## ErSb(100)/Cu2HgSiTe4(001) contact, fit 2
ML-r²SCAN+rVV10 with HSE06 band edges results
remark: this method failed a lab check; 4f levels left out
barrier height ΦBn: 0.3 eV

## Mn5Pb2RhBr16 (#1)
ML-HSEsol results
estimated band gap Eg: 2.6 eV

## C14H13BrF4N2O (#2)
ML-r²SCAN+rVV10 results
E_form: -0.3 eV/atom

## Ba3Mg6Bi2P6Ir12 (Cmmm)
ML-r2SCAN meta-GGA results
estimated band gap Eg: 0.0 eV

## Co2PtGe (#119)
ML-r2SCAN meta-GGA results
shear modulus: 57 GPa

## Mo2GeC (10-10) (#194)
ML-RPBE results
N adsorption energy (RPBE): -0.2 eV

## CaIrPd (P4mm)
ML-r2SCAN meta-GGA results
bulk modulus K: 118 GPa

## Ta alloyed with Zr (T = 800 K)
ML-r2SCAN meta-GGA results
GB segregation free energy: -0.5 eV

## Ti3NbPd12 (#123), Pd and Nb on each other's sites, charge: 0
ML-r2SCAN meta-GGA results
antisite pair formation energy (nearby sites): 0.5 eV

## Np4PuS10 (#87), Np_S
ML-HSE06 hybrid DFT results
remark: further charges may be stable
acceptor level (0/−1) above Ev: 1.3 eV

## YPt3(111)/SrO(100) contact
ML-r²SCAN+rVV10 with HSE06 band edges results
remark: this method failed a lab check
barrier height ΦBn: 1.7 eV

## amorphous N-C-H (15 at.% C and 13 at.% H, balance N, mass density 1.937 g cm⁻³)
ML-r²SCAN+rVV10 results
remark: a learned potential made the glass
per-atom formation energy: 0.0 eV/atom